Machine-learning estimates, not calculations

## HfO2 (space group Pca21), W on Hf's site next to a vacancy of O
ML-estimated DFT-HSE06 results
E_bind for (W(Hf)-v(O))[2+] formed from W(Hf)[0] + v(O)[2+] (energy cost of separating the pair): 0.45 eV

## GaN, Be–Ni defect pair (Be(Ga)–Ni(i))
estimated DFT-HSE06 results
E_bind for (Be(Ga)-Ni(i))[0] formed from Be(Ga)[-] + Ni(i)[+] (energy cost of separating the pair): 1.3 eV

## cuprite Cu2O, Hf diffusing interstitially, net charge +4
ML-estimated DFT-r2SCAN results
migration barrier: 1.07 eV

## 4H-SiC, Pt–Si defect pair (Pt(C)–Si(C))
surrogate DFT-HSE06 results
E_bind for (Pt(C)-Si(C))[2+] formed from Pt(C)[2+] + Si(C)[0] (energy cost of separating the pair): 0.65 eV

## bixbyite In2O3 (space group Ia-3), Be on In's site next to I on O's site
surrogate DFT-HSE06 results
E_bind for (Be(In)-I(O))[2+] formed from Be(In)[+] + I(O)[+] (energy cost of separating the pair): 2.1 eV

## AlN, W–vacancy defect pair (W(Al)–v(Al))
ML-estimated DFT-HSE06 results
remark: shallow levels aren't counted
transition level ε(2+/3+) measured from the VBM: 0.16 eV

## GaAs, N–O defect pair (N(As)–O(i))
ML-predicted DFT-HSE06 results
E_bind for neutral pair from neutral constituents (energy cost of separating the pair): 0.57 eV

## cubic cerium dioxide, C at an interstitial site adjacent to a Fe dopant on a Ce site
ML-DFT-HSE06 results
E_bind for (Fe(Ce)-C(i))[2-] formed from Fe(Ce)[2-] + C(i)[0] (energy cost of separating the pair): 1.79 eV

## fluorite-type CaF2, diffusion of the Ni(Ca)-v(Ca) complex, doubly negative
surrogate DFT-r2SCAN results
migration barrier: 1.89 eV

## InGaZnO4 (space group P2/m), interstitial Cr next to interstitial N, an ordered alloy
ML-predicted DFT-HSE06 results
remark: shallow levels aren't counted
transition level ε(0/+) measured from the VBM: 2.5 eV

## monoclinic ZrO2 (space group P21/c, #14), In–W defect pair (In(Zr)–W(Zr))
surrogate DFT-HSE06 results
remark: shallow levels aren't counted
transition level ε(-/0) measured from the VBM: 3.74 eV

## ordered Hf0.5Zr0.5O2 (space group Pc, #7), F–Se defect pair (F(O)–Se(O)), alloy in an ordered configuration
surrogate DFT-HSE06 results
E_bind for (F(O)-Se(O))[3-] formed from F(O)[-] + Se(O)[2-] (energy cost of separating the pair): 0.74 eV

## theta-Al2O3 (space group C2/m), Hf on Al's site next to Zn on Al's site
surrogate DFT-HSE06 results
remark: shallow levels aren't counted
transition level ε(2-/-) measured from the VBM: 6.19 eV

## Si, Bi–Mn defect pair (Bi(Si)–Mn(i))
surrogate DFT-HSE06 results
remark: shallow levels aren't counted
transition level ε(0/+) measured down from the CBM: 0.31 eV

## ZnSe, Pt diffusing interstitially, doubly positive
surrogate DFT-HSE06 results
migration barrier: 0.81 eV

## monoclinic Ga2O3, Ge–Ga defect pair (Ge(Ga)–Ga(i))
estimated DFT-HSE06 results
remark: shallow levels aren't counted
transition level ε(2+/4+) measured from the VBM: 3.11 eV